Surrogate-model predictions

Q: What does ML-estimated r2SCAN meta-GGA give for Br migration by the interstitial mechanism in SnO (space group P4/nmm) (tetragonal, charge -1)?
A: The migration barrier is 0.25 eV.

Q: What does estimated HSE06 hybrid DFT give for the In_{Cd}-C_{i} associate in sphalerite-type CdTe?
A: The binding energy (positive if they attract) (In_Cd(+1) + C_i(+2) → In_Cd–C_i(+3)) is -0.56 eV.

Q: What does estimated r2SCAN meta-GGA give for the Na–vacancy pair moving on the Si sublattice in fluorite-type NiSi2 (space group Fm-3m, No. 225)?
A: The migration barrier is 1.93 eV.

Q: What does surrogate r2SCAN meta-GGA give for As migration by the vacancy mechanism in SiC (space group P63mc) (4H, on C's site, paired with a vacancy of C, charge +1)?
A: The migration barrier is 5.12 eV.